| crystal | space group | case | theory | remark | result |
|---|---|---|---|---|---|
| tetragonal Nb5Sn2Ti | P-4m2, no. 115 | neutral vacant titanium site, at the Ti-rich extreme | ML-r2SCAN | - | formation energy 2.06 eV |
| glassy Zr57Sc29B14 | - | - | ML-r2SCAN | a learned potential made the glass; the modulus is about 15% above a fully relaxed glass's | Young's modulus of elasticity 69 GPa |
| tetragonal AgAuTe2 | P4/mmm, no. 123 | - | ML-r2SCAN | - | ρ(300 K) 24.7 μΩ·cm |
| orthorhombic FeNiPt4 | Cmmm, no. 65 | (1 0 0) slab | ML-r2SCAN | - | electron work function 5.17 eV |